Machine-learning estimates, not calculations

{"formula": "Fm-3m YP(100) on P63/mmc Ti2AlN(0001)", "xc": "ML-r²SCAN+rVV10", "work of separation [J/m²]": 2.65}
{"formula": "Rb2S3(110) [Cmc21]/Cu2MgSiSe4(010) [Pmn21]", "xc": "ML-r²SCAN+rVV10", "work of separation [J/m²]": 0.43}
{"formula": "Nb3Pt(110) [Pm-3n]/K2Se(110) [Fm-3m]", "xc": "ML-r²SCAN+rVV10", "remark": "this method failed a lab check: work of separation", "work of separation [J/m²]": 1.26}
{"formula": "SrBi2Ta2O9(100) [Cmc21]/SrMoO4(001) [I41/a]", "xc": "ML-r²SCAN+rVV10", "work of separation [J/m²]": 1.19}
{"formula": "V(110) on NbSi2(11−21) (C40 structure)", "xc": "ML-r²SCAN+rVV10", "remark": "this method has passed no lab check, and failed one on pairs that react", "work of separation [J/m²]": 4.69}
{"formula": "ScSb(100) [Fm-3m]/Cs2O(0001) [R-3m]", "xc": "ML-r²SCAN+rVV10", "remark": "this method failed a lab check: work of separation", "work of separation [J/m²]": 0.47}
{"formula": "Fm-3m Cu(111) on C2/c ZnSiO3(100)", "xc": "ML-r²SCAN+rVV10", "remark": "this method failed a lab check: work of separation", "work of separation [J/m²]": 1.28}
{"formula": "Pd(111)/B-terminated aluminium diboride-structured ScB2(0001)", "xc": "ML-r²SCAN+rVV10", "remark": "this method has passed no lab check, and failed one on pairs that react", "work of separation [J/m²]": 4.68}